# A fitted model's guesses for real and hypothetical materials (not simulated directly)

| formula | method | remark | electron barrier [eV] |
|---|---|---|---|
| InAs(110) (F-43m) covered by SrPd5(10-10) (P6/mmm) | ML-r2SCAN+rVV10 with HSE06 band edges | this method failed a lab check | -0.3 |